Surrogate-model predictions

Q: What does ML-estimated r2SCAN+rVV10 give for the P6322 Ni3N (0001)/Pa-3 RuS2 (100) interface (remark: this method failed a lab check: work of separation)?
A: The W_sep is 2.67 J m-2.

Task: estimate the ML-estimated r2SCAN+rVV10 result for Fe(110) on WB(110) (α-MoB structure) (remark: this method has passed no lab check, and failed one on pairs that react).
Answer: W_sep 4.28 J m-2

Task: estimate the ML-estimated r2SCAN+rVV10 result for the Pm-3m HfRu (100)/Im-3m K (110) interface.
Answer: W_sep 1.15 J m-2

Task: estimate the ML-estimated r2SCAN+rVV10 result for the P63/mmc Re (0001)/Pnma AlO2H (100) interface (remark: this method failed a lab check: work of separation).
Answer: W_sep 0.58 J m-2

Task: estimate the ML-estimated r2SCAN+rVV10 result for the Fm-3m VH2 (111)/P4/mbm Hf3Si2 (111) interface.
Answer: W_sep 2.89 J m-2

Q: What does ML-estimated r2SCAN+rVV10 give for the Pnma AlO2H (100)/Fm-3m LiF (100) interface?
A: The W_sep is 0.42 J m-2.

Q: What does ML-estimated r2SCAN+rVV10 give for the P21/c As2Se3 (010)/P63/mmc BN (0001) interface?
A: The W_sep is 0.25 J m-2.

Q: What does ML-estimated r2SCAN+rVV10 give for the P6/mmm LaGa2 (0001)/Pnma LaGaO3 (110) interface (remark: this method failed a lab check: work of separation)?
A: The W_sep is 2.05 J m-2.

Task: estimate the ML-estimated r2SCAN+rVV10 result for R32 Ni3S2(10-11) on P63/mmc Pt2B(0001).
Answer: W_sep 2.18 J m-2

Q: What does ML-estimated r2SCAN+rVV10 give for Pmmn Cu3Sn(001) on Pm-3m ScAl3(110)?
A: The W_sep is 2.15 J m-2.

Task: estimate the ML-estimated r2SCAN+rVV10 result for the Pm-3n Nb3Sn (100)/Fm-3m HoTe (100) interface.
Answer: W_sep 1.87 J m-2

Task: estimate the ML-estimated r2SCAN+rVV10 result for the Pnma PdSi (011)/Fm-3m YSe (100) interface.
Answer: W_sep 1.8 J m-2

Q: What does ML-estimated r2SCAN+rVV10 give for the Pm-3m TiRu (110)/Pm-3m LaPb3 (110) interface?
A: The W_sep is 2.35 J m-2.

Q: What does ML-estimated r2SCAN+rVV10 give for P6/mmm AlB2(0001) on Pm-3m FeNi3(100)?
A: The W_sep is 5.02 J m-2.

Q: What does ML-estimated r2SCAN+rVV10 give for the Fddd TiSi2 (111)/R-3m Bi2Te2Se (0001) interface (remark: this method failed a lab check: work of separation)?
A: The W_sep is 0.46 J m-2.

Task: estimate the ML-estimated r2SCAN+rVV10 result for P-6m2 MoC(11-20) on Pnma PdGe(011).
Answer: W_sep 2.52 J m-2